Formula	Space group	Theory	Birefringence at 589 nm
rhombohedral RbLi2AlF6	R-3m	ML-r²SCAN shifted to the HSE06 gap	0.0022
monoclinic Ca6Si2NH	P21/c	ML-r²SCAN+rVV10 shifted to the HSE06 gap	0.175
orthorhombic barium tetrafluorostannate	Amm2	ML-r²SCAN shifted to the HSE06 gap	0.041
monoclinic CaCu2Sc2O6	C2/m	ML-r²SCAN+U shifted to the HSE06 gap	0.26
tetragonal K3HoGe2O7	I41/amd	ML-r²SCAN shifted to the HSE06 gap	0.0141
hexagonal CsAlRhF6	P63mc	ML-r²SCAN+U shifted to the HSE06 gap	0.029
monoclinic K2NaBi3O9	C2	ML-r²SCAN shifted to the HSE06 gap	0.130
orthorhombic scandium oxyhydroxide	Pnma	ML-r²SCAN shifted to the HSE06 gap	0.060
monoclinic C19H13Br2P3O2	C2/c	ML-r²SCAN+rVV10 shifted to the HSE06 gap	0.227
triclinic BiCu3O2(SeO3)2Cl	P-1	ML-r²SCAN+rVV10 shifted to the HSE06 gap	0.137
triclinic CaCoMoO5	P-1	ML-r²SCAN+U shifted to the HSE06 gap	0.069
trigonal FrPdIO6	P312	ML-r²SCAN shifted to the HSE06 gap	0.29
tetragonal Ta2Ir2GaSb	I-42d	ML-r²SCAN shifted to the HSE06 gap	0.030
tetragonal TlVMoO6	P42nm	ML-r²SCAN+U shifted to the HSE06 gap	0.086
orthorhombic V3H5N3O2	Pna21	ML-r²SCAN+rVV10 shifted to the HSE06 gap	0.56
triclinic Mg3(VO)2(AsO4)4	P-1	ML-r²SCAN shifted to the HSE06 gap	0.150
triclinic Cu2CoH8	P-1	ML-r²SCAN+U+rVV10 shifted to the HSE06 gap	1.05
monoclinic Tl2Zn2O3	P21/c	ML-r²SCAN shifted to the HSE06 gap	0.142
orthorhombic NaTlO	Pmmn	ML-r²SCAN+rVV10 shifted to the HSE06 gap	0.84
tetragonal Sr4LaAsSe4	I4/mmm	ML-r²SCAN+rVV10 shifted to the HSE06 gap	0.162
Rb2PoBr6	I4/m	ML-r²SCAN+rVV10 shifted to the HSE06 gap	0.028
trigonal CrPaSiO6	P-31c	ML-r²SCAN+U shifted to the HSE06 gap	0.050
triclinic As31H16AlF13N2	P1	ML-r²SCAN+rVV10 shifted to the HSE06 gap	0.63
Cs2NF8	Imma	ML-r²SCAN shifted to the HSE06 gap	0.30